Properties predicted by machine learning for real and hypothetical materials:

Zn2FeScO5 [P63/mmc], (10-10) surface
functional: ML-r2SCAN
ionization potential: 5.25 eV

PbCs6S4(11-20) [No. 186]
functional: ML-r2SCAN+rVV10
ionization potential: 2.40 eV